Machine-learning estimates for materials that may not exist (not calculations):

We ran ML-r2SCAN on a (100)-oriented orthorhombic Co$_3$La$_4$O$_9$ surface (Pnma) (from the bulk band edges) and found that its IP is 4.10 eV.